Values estimated by a neural network for known or invented materials

At the ML-r2SCAN+rVV10 with HSE06 band edges level, a Ba3Nb2O8(0001)/Ta3N5(001) heterostructure shows a valence band step from Ta3N5 to Ba3Nb2O8 of -3.02 eV. According to ML-r2SCAN meta-GGA, tetragonal Ce3PtIn11 (P4/mmm, #123) has a formation energy per atom of -0.56 eV/atom. According to ML-r2SCAN meta-GGA, Pb3Y4F18 (I-43m) (at 300 K) has a lattice thermal conductivity κ_l in the absence of isotopic disorder of 1.21 W m⁻¹ K⁻¹. According to ML-r2SCAN with HSE06 band edges, TiAl3 on InP(001) (remark: this method failed a lab check) has a Schottky barrier height for electrons of 0.22 eV. At the ML-r2SCAN meta-GGA level, MgAg3Ga (C2/c) shows an estimated band gap of 0.00 eV. According to ML-r2SCAN meta-GGA, Mg2GeO4 (Fddd) (temperature: 300) has an isotope-pure κ_ph at T = 300 K, averaged over directions (BTE, r2SCAN) of 7.8 W m⁻¹ K⁻¹. At the ML-r2SCAN meta-GGA level, monoclinic AgScPo2 (P21, #4) (at 300 K) shows a lattice thermal conductivity κ_l in the absence of isotopic disorder of 0.66 W m⁻¹ K⁻¹. According to ML-r2SCAN with HSE06 band edges, the Hf5Sn3/Ge(110) contact (remark: this method failed a lab check) has a Schottky barrier height for electrons of 0.55 eV. According to ML-r2SCAN meta-GGA, cubic CsKW2O6 (Fm-3m, #225) has an estimated band gap of 0.00 eV. At the ML-r2SCAN meta-GGA level, a NbNi/Al2O3 gate stack (remark: a learned potential made the glass) shows an unrelaxed work of adhesion of 2.24 J m⁻². At the ML-r2SCAN meta-GGA level, monoclinic SrCdF4 (P2/m, #10) shows a shear modulus of 26.2 GPa. At the ML-r2SCAN meta-GGA level, the Er5Ga3/InAlAs2(001) contact shows an interface energy of -1.29 J m⁻². According to ML-r2SCAN+U and HSE06, rhombohedral Co7AlO12 (R-3, #148) has a static dielectric constant of 10.1. According to ML-r2SCAN meta-GGA, hexagonal ScZrMn4(11-22) (P63mc, #186) has a surface energy per unit area of 1.85 J m⁻². At the ML-r2SCAN+U level, BaRu3O7 (Pmmn) (remark: without LO-TO splitting) shows an ω_max(Γ) of 723 cm-1. According to ML-r2SCAN meta-GGA, CaY2Sc5Ga10Ni6 (Immm) has a formation energy per atom of -0.65 eV/atom. According to ML-r2SCAN meta-GGA, tetragonal Li7Sr4CuSi4O16(001) (P-4, #81) has a surface energy per unit area of 0.95 J m⁻². According to ML-r2SCAN+rVV10 with HSE06 band edges, the interface between Pb(001) and LaScO3(010) (orthorhombic perovskite structure) has a Schottky barrier height for electrons of 2.67 eV. According to ML-r2SCAN with HSE06's shift, non-crystalline P2O5-Nb2O5-TiO2 (18.2 mol% TiO2 and 17.3 mol% Nb2O5, balance P2O5) (remark: a learned potential made the glass; this method failed a lab check) has an estimated Tauc band gap of 4.20 eV. According to ML-r2SCAN meta-GGA, monoclinic Mg2VN3 (C2/m, #12) has a formation energy per atom of -1.09 eV/atom. According to ML-HSE06 on a learned potential's paths, S migration by the interstitial mechanism in Bi8Ir8SeS7 (Cc) (path: the easiest) has an activation energy for migration of 0.86 eV. At the ML-HSE06 hybrid DFT level, monoclinic NaPb2InCl8(112) (P2/m, #10) (from the bulk band edges) shows an ionization potential of 7.60 eV. According to ML-r2SCAN meta-GGA, SrLa2V5NiSe4S2 (Amm2) has a formation energy per atom of -1.40 eV/atom. At the ML-r2SCAN+rVV10 level, Fm-3m AgCl(100) on P63/mmc MoTe2(0001) (remark: this method failed a lab check) shows a W_sep of 0.46 J m⁻².